Learned estimates of DFT results (not first-principles results):

Calculations on the Y-Ir-Zn compound Y5Ir4Zn (P4/mmm) with ML-r²SCAN yield a second-order elastic constant C12 of 88 GPa.